* Ni2ZnAs2 (space group I4/mmm): ML-DFT (r2SCAN) least unscreened plasma energy over polarisations 5.03 eV
* Mn2Mg2Li (space group C2/m): ML-DFT (r2SCAN) least unscreened plasma energy over polarisations 2.68 eV
* Sn15Ni2Cu4Co10 (space group P-1): ML-DFT (r2SCAN) least unscreened plasma energy over polarisations 2.04 eV
* Hf12NiBiIr2Se5 (space group I4/m): ML-DFT (r2SCAN) least unscreened plasma energy over polarisations 1.43 eV
* Pd6GaSn2 (space group P-62m): ML-DFT (r2SCAN) least unscreened plasma energy over polarisations 5.12 eV
* PdIn2Ca8 (space group C2/m): ML-DFT (r2SCAN) least unscreened plasma energy over polarisations 1.83 eV
* Te3Ir2Zn3 (space group P-62m): ML-DFT (r2SCAN) least unscreened plasma energy over polarisations 2.56 eV
* La2Cu4GaGe3 (space group P-4m2): ML-DFT (r2SCAN) least unscreened plasma energy over polarisations 3.92 eV
* CuRu3Y2 (space group P63/mmc): ML-DFT (r2SCAN) least unscreened plasma energy over polarisations 3.32 eV
* Ni3Fe (space group R-3m): ML-DFT (r2SCAN) least unscreened plasma energy over polarisations 6.14 eV
* Ba3SrSi8Ir2Au2 (space group P-4m2): ML-DFT (r2SCAN) least unscreened plasma energy over polarisations 1.90 eV
* Pd7Al2Si2 (space group Imm2): ML-DFT (r2SCAN) least unscreened plasma energy over polarisations 3.54 eV
* Al7AgLa2 (space group Pnnm): ML-DFT (r2SCAN) least unscreened plasma energy over polarisations 2.00 eV
* Ga7Co2La3 (space group Cmmm): ML-DFT (r2SCAN) least unscreened plasma energy over polarisations 1.48 eV
* Al2PdZnLa (space group I-4m2): ML-DFT (r2SCAN) least unscreened plasma energy over polarisations 4.70 eV
* In4PS2 (space group Cmcm): ML-DFT (r2SCAN) least unscreened plasma energy over polarisations 1.49 eV